A fitted model's guesses (not simulated directly)

Calculations on a KTaxSb1−xO3 (x = 0.25)/KTaxSb1−xO3 (x = 0.75) heterostructure grown on BiScO3(001) with an ML model of a dielectric-dependent hybrid + spin-orbit coupling (remark: this method failed a lab check) yield a band offset VBM(first layer) − VBM(second layer) of -0.05 eV. With ML-r2SCAN+rVV10, we obtain for Ir(001) on a B-terminated aluminium diboride-structured NbB2(0001) substrate (remark: this method failed a lab check) an ideal work of separation (W_sep) of 5.23 J m⁻². Calculations on MgAl2Se4(0001) (R-3m) with a WS2(0001) (P63/mmc) overlayer with ML-r2SCAN+rVV10 (remark: this method failed a lab check) yield a separation work of 0.25 J m⁻². Calculations on the (100) surface of Al14Ag13 (space group Pm-3m) with ML-r2SCAN meta-GGA yield a surface formation energy of 0.84 J m⁻².